ML estimates (not first-principles results).

Nb8InSb (R-3m, No. 166), Nb_In + In_Nb antisite pair, charge: 0 | ML-r²SCAN | formation energy of a close antisite pair 0.26 eV